Estimated by a model fitted to DFT

A native O interstitial neighboring Br at the O position in c-indium sesquioxide was studied in ML-predicted hybrid DFT (HSE06) (remark: shallow levels aren't counted), where its (1-/1+) charge transition level above the VBM equals 1.95 eV.

Within ML-hybrid DFT (HSE06), O at an interstitial site neighboring Sc at the In position in zinc blende indium(III) phosphide is found to have an E_bind (energy cost of separating the pair) for neutral defects of 0.38 eV.

Within ML-predicted hybrid DFT (HSE06), N on Ge's site next to interstitial N in diamond-cubic Ge (Fd-3m) is found to have an E_bind (energy cost of separating the pair) for (N_Ge-Nᵢ)[0] from N_Ge[0] + Nᵢ[0] of 2.08 eV.

Within estimated hybrid DFT (HSE06), Cd on Al's site next to In on Al's site in θ-Al2O3 (C2/m) is found to have an E_bind (energy cost of separating the pair) for (Cd_Al-In_Al)[1-] from Cd_Al[1-] + In_Al[0] of -0.01 eV.

Within surrogate hybrid DFT (HSE06), In on Ga's site next to interstitial K in beta-Ga2O3 (C2/m) is found to have an E_bind (energy cost of separating the pair) for (In_Ga-Kᵢ)[1+] from In_Ga[0] + Kᵢ[1+] of 0.06 eV.

Within surrogate hybrid DFT (HSE06), W on Hf's site next to interstitial Cu in monoclinic HfO2 (P21/c) (remark: shallow levels aren't counted) is found to have a (1+/2+) charge transition level above the VBM of 3.24 eV.

Al on Si's site next to Ta on Si's site in beta-Si3N4 (P63/m) was studied in ML-predicted hybrid DFT (HSE06) (remark: shallow levels aren't counted), where its (0/1+) charge transition level above the VBM equals 0.06 eV.

Within estimated hybrid DFT (HSE06), K on C's site next to Ti on Si's site in 4H-SiC (P63mc) is found to have an E_bind (energy cost of separating the pair) for (K_C-Ti_Si)[1+] from K_C[1+] + Ti_Si[0] of 1.29 eV.

N at an interstitial site neighboring B at the Si position in alpha-quartz silicon dioxide (P3₂21, No. 154) was studied in ML-estimated hybrid DFT (HSE06), where its E_bind (energy cost of separating the pair) for (B_Si-Nᵢ)[2+] from B_Si[0] + Nᵢ[2+] equals 2.66 eV.

Interstitial Fe next to interstitial Mn in diamond cubic Si (Fd-3m) was studied in estimated hybrid DFT (HSE06) (remark: shallow levels aren't counted), where its (1+/2+) charge transition level below the CBM equals 0.8 eV.

P on Ge's site next to W on Ge's site in alpha-quartz GeO2 (P3121) was studied in surrogate hybrid DFT (HSE06), where its E_bind (energy cost of separating the pair) for E_F at the CBM equals 0.88 eV.

Within estimated hybrid DFT (HSE06), I at the O position neighboring Ga at the Zr position in monoclinic zirconium oxide is found to have an E_bind (energy cost of separating the pair) for neutral defects of 5.66 eV.

Within ML-hybrid DFT (HSE06), La on Ga's site next to interstitial Cu in wurtzite GaN (P63mc) is found to have an E_bind (energy cost of separating the pair) for E_F at midgap of 0.33 eV.

Li at the Al position neighboring In at the La position in rhombohedral lanthanum aluminum oxide was studied in surrogate hybrid DFT (HSE06), where its E_bind (energy cost of separating the pair) for (In_La-Li_Al)[2+] from In_La[0] + Li_Al[2+] equals 0.5 eV.

Within ML-estimated hybrid DFT (HSE06), Na at an interstitial site neighboring substitutional B in carbon (C) (Fd3̄m, No. 227) is found to have an E_bind (energy cost of separating the pair) for (B_C-Naᵢ)[0] from B_C[1-] + Naᵢ[1+] of 1.25 eV.

A native O interstitial neighboring Be at the Zr position in ordered Hf₀.₅Zr₀.₅O₂ (Pc, No. 7) (an ordered alloy) was studied in ML-hybrid DFT (HSE06) (remark: shallow levels aren't counted), where its (4-/2-) charge transition level below the CBM equals 2.87 eV.

Within surrogate hybrid DFT (HSE06), Si at the Ti position neighboring Al at the Sr position in tetragonal strontium titanium oxide (I4/mcm, No. 140) is found to have an E_bind (energy cost of separating the pair) for (Al_Sr-Si_Ti)[1+] from Al_Sr[1+] + Si_Ti[0] of 0.01 eV.

O-vacancy-assisted migration of O-site As in hexagonal lanthanum(III) oxide (P3̄m1, No. 164) (-1 charge state) was studied in ML-predicted hybrid DFT (HSE06), where its migration barrier equals 2.18 eV.

Within ML-hybrid DFT (HSE06), W at the Ti position neighboring W at the Ti position in rutile titania (remark: shallow levels aren't counted) is found to have a (0/1+) charge transition level above the VBM of 3.15 eV.

Within estimated hybrid DFT (HSE06), Bi on Si's site next to interstitial Si in zinc-blende SiGe (F-43m) (an ordered alloy) is found to have an E_bind (energy cost of separating the pair) for E_F at midgap of 0.17 eV.

Be at an interstitial site neighboring Y at the Al position in wurtzite aluminium nitride (P6₃mc, No. 186) was studied in ML-estimated hybrid DFT (HSE06), where its E_bind (energy cost of separating the pair) for (Y_Al-Beᵢ)[0] from Y_Al[0] + Beᵢ[0] equals 0.46 eV.

Within ML-estimated hybrid DFT (HSE06), Ni at an interstitial site neighboring Al at the B position in hexagonal boron nitride is found to have an E_bind (energy cost of separating the pair) for (Al_B-Niᵢ)[0] from Al_B[0] + Niᵢ[0] of 0.9 eV.

H at an interstitial site neighboring Ta at the Y position in cubic yttrium(III) oxide was studied in ML-predicted hybrid DFT (HSE06) (remark: shallow levels aren't counted), where its (0/1+) charge transition level below the CBM equals 0.85 eV.

Ti on Zn's site next to W on Zn's site in InGaZnO4 (P2/m) (an ordered alloy) was studied in ML-estimated hybrid DFT (HSE06), where its E_bind (energy cost of separating the pair) for (Ti_Zn-W_Zn)[2+] from Ti_Zn[2+] + W_Zn[1+] + e⁻ equals -0.22 eV.